Machine-learning estimates, not calculations

Within ML-estimated r2SCAN+rVV10, tetragonal ditantalum boride (101) with a hexagonal Pm (0001) overlayer is found to have a W_sep of 3.27 J/m². Within ML-estimated r2SCAN+rVV10, gallium oxide (0001) (corundum structure) with a palladium (111) overlayer (remark: this method failed a lab check: a work of adhesion's change between two substrates) is found to have a W_sep of 1.45 J/m². tetragonal Ti5Se4 (100) with an orthorhombic FeAl6 (001) overlayer was studied in ML-estimated r2SCAN+rVV10, where its W_sep equals 1.26 J/m². Within ML-estimated r2SCAN+rVV10, orthorhombic TaNi3 (001) with a tetragonal Hf2Ge (101) overlayer is found to have a W_sep of 4.09 J/m². fcc gold (111) with a rhombohedral titanium(III) oxide (11-20) overlayer was studied in ML-estimated r2SCAN+rVV10, where its W_sep equals 1.22 J/m². tetragonal hafnium oxide (001) with a monoclinic indium tantalate (010) overlayer was studied in ML-estimated r2SCAN+rVV10, where its W_sep equals 2.68 J/m². Within ML-estimated r2SCAN+rVV10, Hf(0001) on TiB(101) (FeB structure) (remark: this method has passed no lab check, and failed one on pairs that react) is found to have a W_sep of 4.84 J/m². Ni(001) on TiAl-ended Ti3AlN(111) (antiperovskite structure) was studied in ML-estimated r2SCAN+rVV10 (remark: this method has passed no lab check, and failed one on pairs that react), where its W_sep equals 5.14 J/m².